{"formula": "hexagonal CaSrTeSe", "sg": "P6_3mc", "case": "(21-30) facet", "xc": "ML-r2SCAN+rVV10", "ionisation energy [eV]": 4.7}
{"formula": "Pd2VSe6", "sg": "C2/m", "xc": "ML-HSE", "estimated bandgap energy [eV]": 0.0}
{"formula": "orthorhombic ordered BaSe0.8Te0.2", "sg": "Immm", "case": "(010) facet, from the bulk band edges", "xc": "ML-r2SCAN+rVV10", "ionisation energy [eV]": 4.6}
{"formula": "ZnSe0.3125Te0.6875/In0.8125Ga0.1875As0.875Sb0.125 on ZnSe0.8125Te0.1875(001)", "xc": "ML-HSE06 + SOC", "remark": "this method failed a lab check", "CBO (In0.8125Ga0.1875As0.875Sb0.125 relative to ZnSe0.3125Te0.6875) [eV]": -1.2}
{"formula": "YLuO3/PbSnO3 on PbHfO3(001)", "xc": "an ML model of a dielectric-dependent hybrid + SOC", "remark": "this method failed a lab check", "VBO (YLuO3 relative to PbSnO3) [eV]": -0.1}
{"formula": "Rh (111)/single-layer SnO", "xc": "ML-r2SCAN+rVV10", "work of adhesion W_adh for rigid separation [J m-2]": 2.3}
{"formula": "cubic LuYRa4Sb2O12", "sg": "Fm-3m", "xc": "ML-r²SCAN", "modulus of rigidity (G) [GPa]": 89}
{"formula": "hexagonal Zn65Al9Mg6", "sg": "P-6m2", "case": "(0001) facet", "xc": "ML-r²SCAN", "E_surf [J m-2]": 0.7}
{"formula": "PtIr2Ga", "sg": "I41/amd", "case": "neutral Pt vacancy, Pt-rich", "xc": "ML-r²SCAN", "ΔE_f [eV]": 1.5}
{"formula": "MnTi2O4", "sg": "I41/a", "case": "(112) surface, from the bulk band edges", "xc": "ML-HSE", "ionisation energy [eV]": 4.5}
{"formula": "BAs (001) with a Ti5Si3 overlayer", "xc": "ML-r2SCAN with HSE06 band edges", "remark": "this method failed a lab check", "n-type Schottky barrier [eV]": 1.1}
{"formula": "trigonal BiCuFe2CrP2O11", "sg": "P-3", "xc": "ML-r2SCAN+U", "E_form [eV atom⁻¹]": -2.0}
{"formula": "monoclinic ordered Mg0.5Cd0.5Se", "sg": "Pm", "xc": "ML-r2SCAN and r2SCAN+rVV10", "low-frequency dielectric constant": 8}
{"formula": "tetragonal Fe2ZnF8", "sg": "P-4", "xc": "ML-r2SCAN+U+rVV10 and HSE06", "low-frequency dielectric constant": 8}
{"formula": "orthorhombic Th2O9P2", "sg": "Cmce", "xc": "ML-r²SCAN", "high-frequency dielectric constant": 3.0}
{"formula": "amorphous W87Ge13 oxide", "xc": "ML-r2SCAN+rVV10", "remark": "a learned potential made the glass", "energy of formation [eV atom⁻¹]": -2.2}
{"formula": "monoclinic Zn4IrCu", "sg": "C2/m", "xc": "ML-r²SCAN", "E_form [eV atom⁻¹]": -0.2}
{"formula": "TbHg (110)/GeS (100)", "xc": "ML-r2SCAN+rVV10", "remark": "this method failed a lab check", "ideal work of separation (W_sep) [J m-2]": 1.5}
{"formula": "orthorhombic HoB", "sg": "Cmcm", "case": "neutral V_B, B-rich", "xc": "ML-r2SCAN+rVV10", "ΔE_f [eV]": 2.1}
{"formula": "monolayer BiOCl on ZrC(100)", "xc": "ML-r2SCAN+rVV10 with HSE06 band edges", "remark": "this method failed a lab check", "n-type Schottky barrier [eV]": -0.4}
{"formula": "cubic Bi4Au3La3", "sg": "I-43d", "case": "Hf_La", "xc": "ML-HSE", "remark": "further charges may be stable", "ε(0/+) − E_v [eV]": 0.7}
{"formula": "BeIn2Te4", "sg": "I-4", "xc": "ML-r2SCAN+rVV10", "hole effective mass m_p* [m_0]": 0.5}
{"formula": "TeO2 (110) deposited on YTaO4 (010)", "xc": "ML-r2SCAN+rVV10 with HSE06 band edges", "VBO (TeO2 relative to YTaO4) [eV]": 1.5}
{"formula": "InSiO3", "sg": "P-31m", "case": "Br on O's site", "xc": "ML-r2SCAN with HSE06 band edges", "remark": "further charges may be stable", "ε(0/+) − E_v [eV]": 3.6}
{"formula": "trigonal AlSiO3", "sg": "P-31m", "case": "Bi_O", "xc": "ML-HSE", "remark": "further charges may be stable", "ε(0/+) − E_v [eV]": 2.9}
{"formula": "monoclinic CdCa3Te4O16", "sg": "P2", "case": "neutral V_O, O-rich", "xc": "ML-r²SCAN", "ΔE_f [eV]": 1.9}
{"formula": "LaYO3–SrZrO3 heterointerface on SrZrO3(001)", "xc": "an ML model of a dielectric-dependent hybrid + SOC", "remark": "this method failed a lab check", "VBO (LaYO3 relative to SrZrO3) [eV]": 0.4}
{"formula": "Ti", "sg": "P63/mmc", "case": "dilute Cu solute", "xc": "ML-r²SCAN", "solution energy relative to the elemental solute [eV]": 0.4}
{"formula": "amorphous S51La49 oxynitride with 26% N", "xc": "ML-r²SCAN", "remark": "a learned potential made the glass", "estimated band gap including tail states [eV]": 3.1}
{"formula": "triclinic Ag2CuMnNa2O4", "sg": "P-1", "case": "pair of Ag_Mn and Mn_Ag antisite defects, charge: 0", "xc": "ML-r²SCAN", "site-exchange energy for two neighboring atoms [eV]": 2.3}
{"formula": "FeO", "sg": "P63mc", "case": "O vacancy", "xc": "ML-r2SCAN with HSE06 band edges", "remark": "further charges may be stable", "ε(0/+) − E_v [eV]": 0.7}
{"formula": "orthorhombic AgMgTe", "sg": "Pnma", "xc": "ML-r²SCAN", "estimated bandgap energy [eV]": 0.0}